Fm-3m Li2Te(111) on P-62m SrAs(10-10)
functional: ML-r2SCAN+rVV10
remark: this method failed a lab check
interface separation energy: 0.77 J/m^2

cubic ScAl₃(100) on a cubic HfO₂(110) substrate
functional: ML-r2SCAN+rVV10
remark: this method failed a lab check
interface separation energy: 1.62 J/m^2